sodium in gold at 500 K / ML-r2SCAN / grain-boundary segregation free energy ΔG_seg -0.25 eV
PoGe4Te3Se4S8 [Cc, No. 9] / ML-r2SCAN+rVV10 (remark: without LO-TO splitting) / maximum zone-center phonon frequency (no LO-TO splitting) 414 1/cm
amorphous Bi59Ba25Pb16 oxide / ML-r2SCAN+rVV10 (remark: a learned potential made the glass) / energy of formation ΔE_f -1.64 eV per atom
a-Al-Si-W-O (cation ratio Al:Si:W = 57:38:5) / ML-HSE06 (remark: a learned potential made the glass) / estimated gap with tail states 4.94 eV
ScN [F-43m, No. 216], native Sc interstitial (Sc_i), at the defect's most favorable μ limit / ML-r2SCAN with HSE06 band edges (remark: further charges may be stable) / formation energy for E_F in the middle of the band gap 1.42 eV
SnS2 [P63mc], F on S's site / ML-r2SCAN+rVV10 with HSE06 band edges (remark: further charges may be stable) / charge-state transition level (0/+1) referenced to the VBM 1.96 eV
Mo [Im-3m], dilute Pd solute / ML-r2SCAN / enthalpy of solution from the pure element 0.95 eV
amorphous silver-germanium-tellurium-sulfur (16 at.% Ag, 4 at.% Ge, 60 at.% Te and 20 at.% S) / ML-r2SCAN+rVV10 (remark: a learned potential made the glass) / volumetric mass density 5.78 g/cm3
Ba4YBi2TaO12 [Cm, No. 8] / ML-r2SCAN / hole effective mass m_p* 1.18 m₀
PrGd2TaO7 [C222_1, No. 20], interstitial H atom (H_i), at the defect's most favorable μ limit / ML-r2SCAN with HSE06 band edges (remark: further charges may be stable) / formation energy for E_F in the middle of the band gap 0.72 eV
InP–a-Si0.7Zr0.3O1.45N0.36 interface / ML-r2SCAN with hybrid band edges (remark: a learned potential made the glass; this method failed a lab check) / conduction band offset of Si0.7Zr0.3O1.45N0.36 with respect to InP 3.09 eV
amorphous gallium-germanium-tellurium (12 at.% Ga, 29 at.% Ge and 59 at.% Te) / ML-r2SCAN+D3 (remark: a learned potential made the glass) / per-atom formation energy -0.04 eV per atom
a-Si:H (7 at.% H, mass density 2.382 g cm⁻³) / ML-r2SCAN+rVV10 (remark: a learned potential made the glass) / energy of formation ΔE_f 0.27 eV per atom
orthorhombic Pt2Ge3(001) contact to cubic CaO(100) / ML-r2SCAN+rVV10 with HSE06 band edges (remark: this method failed a lab check) / Schottky barrier to the conduction band 2.20 eV
Rb2PtTeSe [Imm2, No. 44] / ML-HSE06 / estimated bandgap 1.83 eV
ScPd2Au [Pmmn, No. 59] / ML-r2SCAN / heat of formation -0.80 eV per atom